Estimates from a network trained on simulations for real and hypothetical materials (not simulated directly)

1. ScN(100) with a CoGe(001) overlayer: ML-r2SCAN+rVV10 (remark: this method failed a lab check) W_sep 2.25 J m⁻²
2. KCuO2(110) with a BaZrO3(110) overlayer: ML-r2SCAN+rVV10 (remark: this method failed a lab check) W_sep 0.64 J m⁻²
3. Sb2Se3(101) with a TiSe(10-10) overlayer: ML-r2SCAN+rVV10 (remark: this method failed a lab check) W_sep 0.67 J m⁻²
4. P42/mnm ZnF2(110) on P-4m2 AlInAs2(100) [zincblende (110)]: ML-r2SCAN+rVV10 (remark: this method failed a lab check) W_sep 1.10 J m⁻²
5. SiO2(100) [I-42d] with a ZrRu(110) overlayer: ML-r2SCAN+rVV10 (remark: this method failed a lab check) W_sep 2.96 J m⁻²
6. BaO2(001) with a Ca2AsI(10-11) overlayer: ML-r2SCAN+rVV10 (remark: this method failed a lab check) W_sep 0.47 J m⁻²
7. SnSe(010) [Cmcm] with a Pt(111) overlayer: ML-r2SCAN+rVV10 (remark: this method failed a lab check) W_sep 1.74 J m⁻²
8. Fd-3m Ge(110) on I41/amd ThCl4(101): ML-r2SCAN+rVV10 (remark: this method failed a lab check) W_sep 0.37 J m⁻²
9. Mg2AsN3(100) [Cmc21] with a La2Si2O7(001) overlayer: ML-r2SCAN+rVV10 (remark: this method failed a lab check) W_sep 1.31 J m⁻²
10. VN(100) with a P(010) overlayer: ML-r2SCAN+rVV10 (remark: this method failed a lab check) W_sep 0.74 J m⁻²
11. I4/mcm Ta5Ge3(211) on Pnma YAlO3(001): ML-r2SCAN+rVV10 (remark: this method failed a lab check) W_sep 2.14 J m⁻²
12. CaBr2(110) with a Hf2Si(101) overlayer: ML-r2SCAN+rVV10 (remark: this method failed a lab check) W_sep 0.65 J m⁻²
13. HgF2(111) with a WN(0001) overlayer: ML-r2SCAN+rVV10 (remark: this method failed a lab check) W_sep 3.67 J m⁻²
14. SrMg(100) with a SiC2N4(100) overlayer: ML-r2SCAN+rVV10 (remark: this method failed a lab check) W_sep 1.81 J m⁻²
15. Fm-3m Ni(111) on P63/m Ba4Ta2O9(0001): ML-r2SCAN+rVV10 (remark: this method failed a lab check) W_sep 0.42 J m⁻²
16. hexagonal ZnS(10-10) with an InGaP2(001) [zincblende (100)] overlayer: ML-r2SCAN+rVV10 (remark: this method failed a lab check) W_sep 0.85 J m⁻²